Estimates, from a fitted model

compound | ML-estimated maximum zone-centre phonon frequency [meV]
TbTeBr | 23
ScSnTe3 | 30
KN2RbRh | 110
AsLi3O8SbYb | 110
Sr0.6Ba1.4Fe0.47Ni0.5Te0.94O6 | 94
NaMnTe2O6 | 93
NaTaSi3O9 | 150
Mg4Cd4SnTe4Se6 | 39
Li0.95Ag0.05F | 51
NaAuC2N2 | 270
H2Cl | 350
Rh2PtC2 | 110
NbH4NCl6 | 250
Li2TeS9Pb3 | 55
Zn0.2Co0.8S | 48
YGa3(BiO3)4 | 93